# Estimates from a network trained on simulations for real and hypothetical materials

Sr₅Ca₃Mn₃Ti₅O₂₄ (No. 1) by ML-r2SCAN+U -> effective mass of electrons 0.56 m₀
La5AgBi3 (P63/mcm) by ML-r2SCAN+rVV10 -> ħω_p 2.10 eV
Ni₂Lu₂O₇ (No. 227), V_{O} center by ML-r2SCAN with HSE06 band edges (remark: further charges may be stable) -> (0/+) charge transition level above the VBM 1.36 eV
Co₂Ni₉Zn (No. 123), (111) surface plane by ML-r²SCAN -> work function 4.84 eV
junction between In₀.₁₈₇₅Al₀.₀₆₂₅Ga₀.₇₅As and GaAsSb (68.75% Sb), pseudomorphic on GaAs(001) by ML-HSE06+SOC (remark: this method failed a lab check) -> VBM of the first layer relative to the second layer -0.82 eV
Na₂CuAuO₄ (No. 10) by ML-r2SCAN+U -> elastic shear modulus 37.1 GPa
Pmmn TaNi3(100) on Pmn21 Ag3PS4(010) by ML-r2SCAN+rVV10 with HSE06 band edges (remark: this method failed a lab check) -> n-type Schottky barrier height 1.27 eV
C₂₂H₁₈CuN₁₀O₁₄Mo₄ (No. 2) by ML-HSE -> estimated VBM–CBM gap 3.41 eV
tetragonal Sr₄As₂O (001) covered by cubic AlAs (100) by ML-r2SCAN+rVV10 (remark: this method failed a lab check) -> separation work 1.15 J/m2
a-Bi₄₂Ga₁₀Se₄₈ by ML-r2SCAN with HSE06's shift (remark: a learned potential made the glass; this method failed a lab check) -> estimated optical band gap E_g from the Tauc plot 1.05 eV
a-Mg₀.₆₁Al₀.₃₉O₀.₇₄₁N₀.₃₀₃ by an ML model of a learned potential -> density 2.90 g/cc
Cu₃Sc–amorphous ZrO₂ interface by ML-r²SCAN (remark: a learned potential made the glass; this method failed a lab check) -> Φ_m,eff 3.72 eV
ordered SnSe₀.₂S₀.₈ (No. 12) by ML-r2SCAN+rVV10 -> ħω_p 0.99 eV
amorphous Fe80B12Zr8 by ML-r²SCAN (remark: a learned potential made the glass; the modulus is about 15% above a fully relaxed glass's) -> elastic modulus 144 GPa
a-In₁₅Ge₂₉Te₄₁Se₁₅ by ML-r2SCAN with HSE06's shift (remark: a learned potential made the glass; this method failed a lab check) -> estimated optical band gap E_g from the Tauc plot 0.59 eV
junction between GaAsSb (62.5% Sb) and GaAs, pseudomorphic on InP(001) by ML-HSE06+SOC (remark: this method failed a lab check) -> CBM of the second layer relative to the first layer -0.30 eV
amorphous Sb41S53Te6 by ML-r2SCAN+rVV10 (remark: a learned potential made the glass) -> E_form -0.18 eV atom⁻¹
amorphous 60In₂O₃·40SnO₂ by ML-r2SCAN+rVV10 (remark: a learned potential made the glass) -> E_form -1.77 eV atom⁻¹
Rh (001)/Na₂O (110) by ML-r2SCAN+rVV10 with HSE06 band edges -> n-type Schottky barrier height 0.97 eV
amorphous 32.5Al₂O₃-26.2Sc₂O₃-41.3SiO₂ (mol%) by ML-r2SCAN+rVV10 (remark: a learned potential made the glass) -> E_form -3.33 eV atom⁻¹
Ti7V6N12 (R-3) by ML-r²SCAN -> estimated VBM–CBM gap 0.00 eV
amorphous 34.1Ta₂O₅-24.6Al₂O₃-27ZrO₂-14.3HfO₂ (mol%) by ML-r²SCAN (remark: a learned potential made the glass) -> static relative permittivity 15.9
BaMo₆Se₆ (No. 174) by ML-r²SCAN -> bulk modulus K 46.0 GPa
ScRhAl2 (Pnma) by ML-r²SCAN -> bulk modulus K 121 GPa